Machine-learning estimates, not calculations

surrogate r2SCAN+rVV10 predicts that Cmcm Fe3Al2Si4(010) on F-43m CdS(110) (remark: this method failed a lab check: work of separation) has a work of separation of 1.66 J/m². surrogate r2SCAN+rVV10 predicts that cubic ZrB12(111) covered by cubic LaZn(100) has a work of separation of 4.18 J/m². surrogate r2SCAN+rVV10 predicts that cubic ScNiBi(110) covered by C15 YNi2(111) (remark: this method failed a lab check: work of separation) has a work of separation of 2.57 J/m². surrogate r2SCAN+rVV10 predicts that P-6m2 MoC(11-20) on P63/mmc Nb2GaC(0001) has a work of separation of 5.04 J/m². surrogate r2SCAN+rVV10 predicts that tetragonal AlInP2(100) [zincblende (110)] covered by orthorhombic MgSiN2(010) has a work of separation of 1.12 J/m². surrogate r2SCAN+rVV10 predicts that monoclinic Ir4Si5(001) covered by hexagonal Co(10-10) has a work of separation of 3.99 J/m². surrogate r2SCAN+rVV10 predicts that tetragonal Dy2O2Te(101) covered by hexagonal Pt2Si3(0001) (remark: this method failed a lab check: work of separation) has a work of separation of 1.72 J/m². surrogate r2SCAN+rVV10 predicts that P4/nmm BaHCl(001) on Fm-3m PbF2(111) has a work of separation of 0.35 J/m². surrogate r2SCAN+rVV10 gives cubic SrO(100) covered by spinel ZnCr2O4(100) a work of separation of 1.39 J/m². surrogate r2SCAN+rVV10 gives tetragonal LaOBr(001) covered by β-Mn-type Mo3Al2C(100) (remark: this method failed a lab check: work of separation) a work of separation of 0.49 J/m². surrogate r2SCAN+rVV10 predicts that Fd-3m LaRh2(111) on I4/mmm Rb2CaH4(001) (remark: this method failed a lab check: work of separation) has a work of separation of 0.89 J/m². surrogate r2SCAN+rVV10 predicts that antiperovskite Ti3AlN(110) covered by bcc K(100) has a work of separation of 0.75 J/m². surrogate r2SCAN+rVV10 predicts that cubic HfW2(100) covered by orthorhombic PdSi(011) has a work of separation of 4.61 J/m². surrogate r2SCAN+rVV10 gives Tl(0001) on SrVO3(110) (cubic perovskite structure) (remark: this method has passed no lab check, and failed one on pairs that react) a work of separation of 0.53 J/m². surrogate r2SCAN+rVV10 predicts that rhombohedral RbTbSe2(10-14) covered by rhombohedral RbHoSe2(10-14) has a work of separation of 0.89 J/m². surrogate r2SCAN+rVV10 predicts that tetragonal Pt3Ge(101) covered by hexagonal NbB2(0001) has a work of separation of 5.05 J/m². surrogate r2SCAN+rVV10 predicts that Pm-3m SrTiO3(100) on Fd-3m CoAl2O4(100) has a work of separation of 2.35 J/m². surrogate r2SCAN+rVV10 gives orthorhombic Pt3Ge2(100) covered by AlB2-type YSi2(11-20) a work of separation of 3.11 J/m². surrogate r2SCAN+rVV10 gives hexagonal SrAg5(0001) covered by bcc Li(100) a work of separation of 1.66 J/m². surrogate r2SCAN+rVV10 gives half-Heusler ZrCoBi(110) covered by WC-type MoP(10-11) (remark: this method failed a lab check: work of separation) a work of separation of 2.92 J/m². surrogate r2SCAN+rVV10 gives rhombohedral B(11-20) covered by monoclinic Nb2Se3(10-1) (remark: this method failed a lab check: work of separation) a work of separation of 1.63 J/m². surrogate r2SCAN+rVV10 gives tetragonal ZnF2(100) covered by hexagonal Zn(0001) (remark: this method failed a lab check: work of separation) a work of separation of 0.44 J/m². surrogate r2SCAN+rVV10 gives PbFCl-type CaHBr(001) covered by CsCl-type NdCd(111) (remark: this method failed a lab check: work of separation) a work of separation of 0.37 J/m². surrogate r2SCAN+rVV10 gives trigonal CaI2(0001) covered by cubic GaN(110) a work of separation of 0.24 J/m². surrogate r2SCAN+rVV10 gives hexagonal Y5Ge3(0001) covered by hexagonal Zr(0001) a work of separation of 2.81 J/m². surrogate r2SCAN+rVV10 predicts that I-42m V3S(101) on P4/mbm Nb3B2(110) has a work of separation of 3.86 J/m². surrogate r2SCAN+rVV10 predicts that anti-ThCr2Si2-type Gd2BiO2(103) covered by bcc W(100) has a work of separation of 3.04 J/m². surrogate r2SCAN+rVV10 gives cubic BeSe(110) covered by tetragonal Pd4Se(100) (remark: this method failed a lab check: work of separation) a work of separation of 1.47 J/m². surrogate r2SCAN+rVV10 gives cubic Mg2Sn(111) covered by rhombohedral KLaTe2(0001) a work of separation of 0.54 J/m². surrogate r2SCAN+rVV10 gives cubic BaTe(100) covered by hexagonal Zn(0001) (remark: this method failed a lab check: work of separation) a work of separation of 0.66 J/m². surrogate r2SCAN+rVV10 predicts that 4H-CdBr2(0001) [4H polytype] covered by orthorhombic PdGe(011) (remark: this method failed a lab check: work of separation) has a work of separation of 0.3 J/m². surrogate r2SCAN+rVV10 predicts that the Sr2TiO4(001)–TiN(001) interface (remark: this method failed a lab check: a work of adhesion's change between two substrates) has a work of separation of 0.93 J/m².